These calculated values have been blurred a little, so none is exact

We ran approximate HSE on a defect pair of substitutional carbon on the arsenic site and substitutional carbon on the arsenic site (C(As)–C(As)) in zinc-blende aluminium arsenide in F-43m (remark: at or just beyond a band edge in HSE06) and found that its transition level below conduction band (-1/-2) is 1.6 eV.
When a defect pair of substitutional aluminum on the hafnium site and substitutional sulfur on the oxygen site (Al(Hf)–S(O)) in monoclinic hafnium dioxide in P21/c is calculated with approximate HSE (remark: Al_Hf–S_O(+7) has rearranged away from the named sites; the host may rearrange around Al_Hf–S_O(+7); Al_Hf–S_O(+7) may not be converged; the host may rearrange around Al_Hf–S_O(+5); Al_Hf–S_O(+5) may not be converged; a level of Al_Hf–S_O may be missing), the transition level below conduction band (+7/+5) is 5.39 eV.